# Properties predicted by machine learning for materials that may not exist

Calculations on SrNi2As2 (I4/mmm, #139) with ML-DFT (r2SCAN) yield a rigidity modulus of 34.6 GPa. Calculations on the junction between Ca0.5Pb0.5SnO3 and CaSnO3 on a (001) Sr0.5Pb0.5Zr0.75Ti0.25O3 substrate with an ML model of a dielectric-dependent hybrid + spin-orbit coupling (remark: this method failed a lab check) yield a CBM of the second layer relative to the first layer of -0.10 eV. Calculations on the Mn_Cr–Cr_Mn double antisite in Mn3Cr2 (Pnma, #62) (charge: 0) with ML-DFT (r2SCAN) yield an antisite pair formation energy (nearby sites) of -0.02 eV. With ML-r2SCAN+rVV10, we obtain for C2/c BiO2(111) on Fd-3m Ge(100) (remark: this method failed a lab check) a separation work of 2.70 J m-2. With ML-r2SCAN+rVV10, we obtain for melt-quenched amorphous Ta0.67Ba0.18Te0.15Ox (remark: a learned potential made the glass) a formation energy of -2.85 eV per atom. With ML-DFT (r2SCAN), we obtain for the (110) surface of NaAuGa3 (I4mm) a work function Φ of 3.86 eV. Calculations on a neutral Si vacancy in Si4AsP3 (P-43m) (Si-rich) with ML-r2SCAN+rVV10 yield an energy of formation of 2.13 eV. Calculations on MnTl2VH2Cl12 (P1, #1) with ML-r2SCAN+U+rVV10 yield a predicted energy gap of 0.64 eV. With ML-r2SCAN+rVV10, we obtain for the CaBeCl4(001) surface (I41/amd, #141) a valence band maximum below the vacuum level of 8.20 eV. With ML-r2SCAN+rVV10, we obtain for melt-quenched amorphous silicon-boron (54 at.% Si and 46 at.% B, ρ = 2.896 g/cm³) (remark: a learned potential made the glass) an elastic modulus (E) of 216 GPa. With ML-r2SCAN on a learned potential's paths, we obtain for Ge migration by the vacancy mechanism in Ge3N (P-4m2) (path: the easiest) a barrier height for migration of 0.71 eV. With ML-r2SCAN+rVV10, we obtain for CsNiNpSe3 (P21/m, #11) an E_form of -1.31 eV per atom. With ML-DFT (r2SCAN), we obtain for MgB2C2 (Pmmn, #59) an α_V/3 at 300 K of 4.9 ppm/K. Calculations on the (100) surface of SrSc2Se4 (Pnma) (from the bulk band edges) with ML-hybrid DFT (HSE06) yield a valence band maximum below the vacuum level of 4.83 eV. With ML-DFT (r2SCAN), we obtain for CsKPbTiO4 (R3, #146) (T/K = 300) a lattice thermal conductivity without isotope scattering of 0.94 W/m·K. Calculations on LiMn2FeO6 (Pnma, #62) with ML-PBE0 yield a predicted energy gap of 3.60 eV. With ML-DFT (r2SCAN), we obtain for BaCu2V2O8 (C2/c) a hole effective mass of 13.3 m_e. Calculations on v_Y[0] in YPtSi (Pnma, #62) (Y-rich limit) with ML-DFT (PBEsol) yield an energy of formation of 4.05 eV. With ML-DFT (r2SCAN), we obtain for Na4Li2ICl5 (C2/m) a hole effective mass of 2.43 m_e. Calculations on the Zr2AlGe3(102) surface (Amm2, #38) with ML-DFT (r2SCAN) yield a work function Φ of 4.23 eV. With ML-DFT (r2SCAN), we obtain for the Sc4HfSe5(010) surface (Immm, #71) a ΔE_H* (r2SCAN) of -0.20 eV. Calculations on the C5H9N3S(001) surface (P-1, #2) with an ML model of the study of adsorption in HSE06+D4 (starting from r2SCAN+rVV10's structures) yield a ΔE_S* (HSE06+D4) of 0.69 eV. With ML-r2SCAN+rVV10, we obtain for melt-quenched amorphous Sn0.48Al0.23In0.17Ga0.12Ox (remark: a learned potential made the glass) a density of 5.91 g/cc. Calculations on the YB6(111)/Al3Sc(111) interface with ML-r2SCAN+rVV10 (remark: this method failed a lab check) yield an ideal work of separation (W_sep) of 1.78 J m-2.